Surrogate-model predictions

ML-estimated HSE06 gives the Se_O–Gaᵢ complex in monoclinic gallium oxide a binding energy (positive if they attract) (Se_O(0) + Ga_i(+3) → Se_O–Ga_i(+3)) of 0.37 eV.
estimated HSE06 gives interstitial H next to interstitial Li in zinc-blende SiGe [F-43m] (an ordered alloy) (remark: shallow levels aren't counted) a transition level above valence band (+2/0) of 0 eV.
surrogate HSE06 predicts that the As_N–P_Si complex in β-silicon nitride (remark: shallow levels aren't counted) has a transition level above valence band (+1/-1) of 3.49 eV.
estimated HSE06 gives the Mn_Ti–Nᵢ complex in rutile titanium dioxide a binding energy (positive if they attract) (Mn_Ti(+2) + N_i(+4) → Mn_Ti–N_i(+6)) of -0.21 eV.
estimated r2SCAN predicts that diffusion of interstitial chromium in fluorite-type calcium fluoride [Fm3̄m] (q=+1) has a migration barrier of 1.82 eV.
ML-predicted HSE06 gives the Ba_B–O_N complex in h-boron nitride [P6₃/mmc] a binding energy (positive if they attract) (between neutral defects) of 6.23 eV.
estimated HSE06 predicts that diffusion of interstitial ruthenium in polar orthorhombic hafnium oxide [Pca2₁] (q=+4) has a migration barrier of 2.89 eV.
estimated HSE06 gives a defect pair of substitutional sulfur and an interstitial vanadium atom in cubic diamond (carbon) (remark: shallow levels aren't counted) a transition level above valence band (0/-1) of 4.49 eV.
estimated r2SCAN predicts that diffusion of interstitial indium in 3C-silicon carbide [F4̄3m] (q=+3) has a migration barrier of 3.26 eV.
ML-estimated HSE06 predicts that the C_Ge–Sb_Ge complex in germanium-I has a binding energy (positive if they attract) (C_Ge(0) + Sb_Ge(+1) + e⁻ → C_Ge–Sb_Ge(0)) of 0.06 eV.
ML-estimated HSE06 gives migration of the Ni_Zn–V_Zn pair in wurtzite zinc oxide [P6₃mc] (q=0) a migration barrier of 1.76 eV.
ML-predicted HSE06 gives the Be_Hf–La_Zr complex in ordered Hf₀.₅Zr₀.₅O₂ [Pc] (ordered alloy) a binding energy (positive if they attract) (Fermi level at mid-gap) of 0.25 eV.
ML-HSE06 predicts that the S_Mo–V_S complex in 2H-molybdenum disulfide has a binding energy (positive if they attract) (S_Mo(0) + v_S(0) → S_Mo–v_S(0)) of 0.76 eV.
ML-estimated r2SCAN gives diffusion of interstitial selenium in orthorhombic yttrium fluoride [Pnma] (q=+6) a migration barrier of 2.45 eV.
ML-predicted HSE06 gives the P_Si–Mnᵢ complex in zircon-type ZrSiO₄ a binding energy (positive if they attract) (between neutral defects) of 1.41 eV.
ML-HSE06 gives the As_O–Hᵢ complex in θ-alumina a binding energy (positive if they attract) (between neutral defects) of 3.89 eV.
ML-predicted HSE06 gives the Ta_Y–V_Y complex in cubic yttrium oxide [Ia3̄] a binding energy (positive if they attract) (Ta_Y(+2) + v_Y(-3) → Ta_Y–v_Y(-1)) of 1.96 eV.
estimated HSE06 gives Al on N's site next to interstitial N in wurtzite AlN [P63mc] (remark: shallow levels aren't counted) a transition level below conduction band (+3/+2) of 3.3 eV.
ML-HSE06 gives the C_O–Nb_In complex in bixbyite indium oxide a binding energy (positive if they attract) (C_O(+6) + Nb_In(+2) → C_O–Nb_In(+8)) of -3.43 eV.
ML-estimated HSE06 predicts that diffusion of interstitial iron in zinc blende ZnSe [F4̄3m] (q=0) has a migration barrier of 0.61 eV.
ML-predicted HSE06 gives the Hf_La–Coᵢ complex in hexagonal lanthanum oxide a binding energy (positive if they attract) (Hf_La(-1) + Co_i(-1) → Hf_La–Co_i(-2)) of 0.57 eV.
ML-predicted HSE06 gives the P_Sn–Si_Sn complex in rutile tin dioxide (remark: shallow levels aren't counted) a transition level above valence band (+2/+1) of 0.5 eV.
ML-predicted HSE06 predicts that the Zr_Sc–Nᵢ complex in cubic scandium oxide [Ia3̄] has a binding energy (positive if they attract) (Zr_Sc(+1) + N_i(-3) → Zr_Sc–N_i(-2)) of 1.39 eV.
ML-HSE06 gives Sb on Al's site next to Ti on La's site in rhombohedral LaAlO3 [R-3c] a binding energy (positive if they attract) (between neutral defects) of 0.59 eV.